Estimates for ideal, clean interfaces

ML-estimated r2SCAN+rVV10 gives Fm-3m Cu(110) on Fm-3m NdN(100) (remark: this method failed a lab check: work of separation) a work of separation (WoS) of 1.95 J/m^2. ML-estimated r2SCAN+rVV10 predicts that a Fm-3m Al(100)/I4/mcm TlInSe2(100) stack (remark: this method failed a lab check: work of separation) has a work of separation (WoS) of 0.45 J/m^2.